Surrogate-model predictions

- cubic FeSi (110)/orthorhombic PtO2 (100) interface: ML-estimated r2SCAN+rVV10 work of separation 4.2 J/m²
- Im-3m Fe(110) on I4/mcm Hf2Ge(112): ML-estimated r2SCAN+rVV10 work of separation 3.8 J/m²
- cubic TbHg (100)/CsCl-type ThTe (110) interface: ML-estimated r2SCAN+rVV10 work of separation 2 J/m²
- cubic MgPd (100)/monoclinic Ti8Se3 (20-1) interface: ML-estimated r2SCAN+rVV10 work of separation 4 J/m²
- monoclinic Ga4GeO8 (20-1)/tetragonal Sm2O2Te (103) interface: ML-estimated r2SCAN+rVV10 work of separation 0.9 J/m²
- cubic Nb3Ge (110)/cubic YIr2 (110) interface: ML-estimated r2SCAN+rVV10 work of separation 6.3 J/m²
- Ba (110)/B-terminated CuAl2-structured Mo2B (001): ML-estimated r2SCAN+rVV10 (remark: this method has passed no lab check, and failed one on pairs that react) work of separation 2.2 J/m²
- cubic YB12 (111)/cubic C (111) interface: ML-estimated r2SCAN+rVV10 (remark: this method failed a lab check: work of separation) work of separation 6.7 J/m²